- gallium aluminum oxide Ga3AlO3 (C2/m, monoclinic), (001) surface: an ML model of the study of adsorption in HSE06+D4 (starting from r2SCAN's structures) HSE06-D4 E_ad of Cl -0.94 eV
- Gd2Al intermetallic (Pnma, orthorhombic), (001) surface: an ML model of the study of adsorption in HSE06 (starting from r2SCAN's structures) ΔE_ads(CH3) at the HSE06 level -0.07 eV
- Y3Mg4Rh4 intermetallic (Immm, orthorhombic), (010) surface: ML-RPBE N adsorption energy (RPBE) -0.52 eV
- Sc4C2I5 (P21/m, monoclinic), (100) surface: ML-RPBE RPBE adsorption energy of CO -0.22 eV
- europium copper germanide Eu2CuGe2 (P4/mbm, tetragonal), (301) surface: ML-RPBE C adsorption energy (RPBE) 2.91 eV
- Cr2WSe5 (C2/m), (601) surface: ML-r²SCAN r²SCAN adsorption energy of H 0.18 eV
- LiFe2Ir3 (P-3m1), (11-20) surface: ML-RPBE RPBE adsorption energy of CH3 0.42 eV
- Si4Sn3GeS12 (P-1, triclinic), (100) surface: an ML model of the study of adsorption in HSE06 (starting from r2SCAN+rVV10's structures) DFT-HSE06 adsorption energy of atomic hydrogen 1.19 eV